Ni₇Ir (space group Fm-3m), (100) facet by ML-DFT (PBEsol) -> work function 4.94 eV